Estimates for ideal, clean interfaces

Q: What does ML-estimated r2SCAN+rVV10 give for Pnnm PtGe2(010) on Fm-3m Cu(111)?
A: The work of separation per unit area is 2.4 J/m^2.

Q: What does ML-estimated r2SCAN+rVV10 give for Nb2B3(010)/LaTe(100)?
A: The work of separation per unit area is 2.1 J/m^2.

Task: estimate the ML-estimated r2SCAN+rVV10 result for Sn(110)/Ir4Si5(001).
Answer: work of separation per unit area 2.1 J/m^2

Task: estimate the ML-estimated r2SCAN+rVV10 result for the Ga(010)/Nb-ended aluminium diboride-type NbB2(0001) interface (remark: this method has passed no lab check, and failed one on pairs that react).
Answer: interface separation energy 3.9 J/m^2

Q: What does ML-estimated r2SCAN+rVV10 give for HfPdSn(110)/tetragonal ZrO2(001)?
A: The work of separation per unit area is 1.7 J/m^2.

Q: What does ML-estimated r2SCAN+rVV10 give for P-3m1 PdTe2(0001) on Pm-3m LaMg(110)?
A: The work of separation per unit area is 2.1 J/m^2.

Q: What does ML-estimated r2SCAN+rVV10 give for CaTi2O4(001)/Zr3GeO8(001) (remark: this method failed a lab check: work of separation)?
A: The work of separation per unit area is 2.1 J/m^2.

Q: What does ML-estimated r2SCAN+rVV10 give for FeNi3(100)/SrO2(001) (remark: this method failed a lab check: work of separation)?
A: The work of separation per unit area is 4 J/m^2.

Q: What does ML-estimated r2SCAN+rVV10 give for the Ce(111)/Si-ended W5Si3-type W5Si3(110) interface (remark: this method has passed no lab check, and failed one on pairs that react)?
A: The interface separation energy is 3 J/m^2.

Q: What does ML-estimated r2SCAN+rVV10 give for TaB2(10-11)/Cu3Au(110)?
A: The work of separation per unit area is 2.8 J/m^2.

Q: What does ML-estimated r2SCAN+rVV10 give for Ni2Ge(100)/CaF2(110) (remark: this method failed a lab check: work of separation)?
A: The work of separation per unit area is 0.7 J/m^2.

Q: What does ML-estimated r2SCAN+rVV10 give for Pb(111) on Sr-ended SrSnO3(010) (orthorhombic perovskite structure) (remark: this method failed a lab check: a work of adhesion's change between two substrates)?
A: The interface separation energy is 0.6 J/m^2.

Task: estimate the ML-estimated r2SCAN+rVV10 result for Cu(110)/Pb(111).
Answer: work of separation per unit area 1.9 J/m^2

Task: estimate the ML-estimated r2SCAN+rVV10 result for Zr5Ge3(10-10)/GaAs(110) (remark: this method failed a lab check: work of separation).
Answer: work of separation per unit area 2.4 J/m^2

Task: estimate the ML-estimated r2SCAN+rVV10 result for P42/nmc ZrO2(001) on R-3m Bi2Te2S(0001).
Answer: work of separation per unit area 0.3 J/m^2

Task: estimate the ML-estimated r2SCAN+rVV10 result for P63/mcm Sc5Ge3(0001) on Fm-3m AgBr(100) (remark: this method failed a lab check: work of separation).
Answer: work of separation per unit area 2 J/m^2

Q: What does ML-estimated r2SCAN+rVV10 give for TiO2(112) [I41/amd]/CoAsS(010)?
A: The work of separation per unit area is 1 J/m^2.

Q: What does ML-estimated r2SCAN+rVV10 give for Nb5Te4(110)/Ni2B(110)?
A: The work of separation per unit area is 2.1 J/m^2.

Task: estimate the ML-estimated r2SCAN+rVV10 result for the Cu(001)/Re-ended rhenium diboride-type ReB2(0001) interface (remark: this method has passed no lab check, and failed one on pairs that react).
Answer: interface separation energy 4.4 J/m^2

Task: estimate the ML-estimated r2SCAN+rVV10 result for Ba2ZnO3(001)/Pb2ZrTiO6(110) [perovskite (100)].
Answer: work of separation per unit area 2 J/m^2

Q: What does ML-estimated r2SCAN+rVV10 give for AlF3(10-11)/Cr2O3(0001)?
A: The work of separation per unit area is 1.2 J/m^2.

Task: estimate the ML-estimated r2SCAN+rVV10 result for Ti2O3(0001)/MoSe2(0001) (remark: this method failed a lab check: work of separation).
Answer: work of separation per unit area 1.1 J/m^2

Task: estimate the ML-estimated r2SCAN+rVV10 result for the Co(0001)/Li-ended γ-LiAlO2-type LiAlO2(101) interface (remark: this method failed a lab check: a work of adhesion's change between two substrates).
Answer: interface separation energy 0.8 J/m^2

Task: estimate the ML-estimated r2SCAN+rVV10 result for the Ca(111)/TaN-ended ε-Fe2N-type Ta2N(10−11) interface (remark: this method has passed no lab check, and failed one on pairs that react).
Answer: interface separation energy 2.1 J/m^2